Estimates for ideal, clean interfaces

estimated r2SCAN+rVV10 gives YSF(0001) on top of Ba2NF(0001) an ideal work of separation of 1.32 J m-2.